Surrogate-model predictions

3C-SiC [F-43m], nearest-neighbour configuration of one Cd atom in place of a host C atom and Mo at a site normally held by Si by ML-estimated HSE06 (remark: shallow levels aren't counted) → transition level above valence band (+1/0) 0.67 eV
monoclinic HfO2, Si_O substitution next to an extra, interstitial O atom by estimated HSE06 (remark: shallow levels aren't counted) → transition level above valence band (+4/+2) 2.42 eV
α-Al2O3 [R-3c], Cu_Al-Ga_Al complex by ML-HSE06 (remark: shallow levels aren't counted) → (-1/-2) level measured from the valence band maximum 3.95 eV
cubic GaAs, Cr atom at an interstitial site beside a vacant Ga site by ML-HSE06 (remark: shallow levels aren't counted) → 0/-1 thermodynamic level (from VBM) 0.19 eV
alpha-quartz SiO2 [P3221], Sr_Si-K_i complex by estimated HSE06 (remark: shallow levels aren't counted) → (+1/0) level measured from the valence band maximum 1.87 eV
beta-Ga2O3 [C2/m], nearest-neighbour pair of one As atom in place of a host Ga atom and Li at a site normally held by Ga by ML-predicted HSE06 (remark: shallow levels aren't counted) → position of the +2/+1 level above the VBM 0.73 eV